Calculated results with some random noise added

approximate HSE gives Zn_i diffusion in fluorite-type CaF2 (neutral charge state) an E_m (3D) of 1.39 eV. approximate r²SCAN gives Mg migration by the interstitial mechanism in BN (F-43m) (zinc-blende, charge +2) an E_m (3D) of 0.89 eV. approximate r²SCAN predicts that migration of the Zn_Al–V_Al pair in AlAs (4- charge state) (remark: The guest and the vacancy have formal charges of one sign, so they may repel, and be kept together only by the definition) has an E_m (3D) of 1.54 eV.